Formula	Symmetry	Theory	Result
orthorhombic Ba$_3$Au$_2$Rh$_3$	Cmcm, #63	ML-r2SCAN	R at λ = 550 nm 48 %
VMo2Se6	C2/m	ML-r2SCAN+rVV10	Im ε$_{inter}$ at ħω = 1.25 eV 9